formula, space group, case, theory, IP [eV]
FeMoO4(151) surface, Cmmm, from the bulk band edges, ML-DFT-HSE06, 6.9
Ag2CdSnS4, I-42m, "(110) surface, from the bulk band edges", ML-r2SCAN+rVV10, 6.1
ZnSb2, P43212, "(001) surface, from the bulk band edges", ML-DFT-r2SCAN, 4.8
Ag2HgGeS4(120) surface, Pmn21, from the bulk band edges, ML-DFT-r2SCAN, 5.6
Cu2MgSiSeS3(010) surface, Cm, from the bulk band edges, ML-DFT-r2SCAN, 5.6
beta-NiC2O4(001) surface, -, from the bulk band edges, ML-DFT-r2SCAN, 7.9
SrLa2O4(210) surface, Pnma, from the bulk band edges, ML-DFT-r2SCAN, 4.7
Cs2BeSnTe4(110) surface, C2/c, from the bulk band edges, ML-DFT-r2SCAN, 4.1
CaSnSe2(211) surface, Imma, from the bulk band edges, ML-r2SCAN+rVV10, 3.9
Zn2AsN3(100) surface, Cmc21, from the bulk band edges, ML-DFT-r2SCAN, 5.7
Y4N2S2Se(001) surface, C2/m, from the bulk band edges, ML-DFT-HSE06, 6.2
CaLaMgTaO6(010) surface, Pc, from the bulk band edges, ML-r2SCAN+rVV10, 6.9
Ra2ThMgNb2PbO12, R-3, "(0001) surface, from the bulk band edges", ML-DFT-HSE06, 5.7
SrBi2O4(0001) surface, R-3m, from the bulk band edges, ML-DFT-HSE06, 5.1
FeGeTe(100) surface, Pbca, from the bulk band edges, ML-DFT-HSE06, 5.3
K3WN3, Cmcm, "(130) surface, from the bulk band edges", ML-DFT-r2SCAN, 2.3
SrNi4O8(001) surface, P-1, from the bulk band edges, ML-r2SCAN+U, 2.7
FeAlF6, R-3, "(11-20) surface, from the bulk band edges", ML-r2SCAN+U, 11.4
zinkosite (ZnSO4), -, "(210) slab, from the bulk band edges", ML-DFT-r2SCAN, 8.4
HfSiO4(11-20) surface, R3m, from the bulk band edges, ML-DFT-HSE06, 9.1
SrMnAs2O7(011) surface, P21/c, from the bulk band edges, ML-r2SCAN+U, 5.7
C6H4PbS2(001) surface, P21/c, from the bulk band edges, ML-DFT-HSE06, 5.2
Na2SeH6(110) surface, Fm-3m, from the bulk band edges, ML-DFT-r2SCAN, 5.9
ThZr2O6(110) surface, C2/c, from the bulk band edges, ML-DFT-r2SCAN, 6.6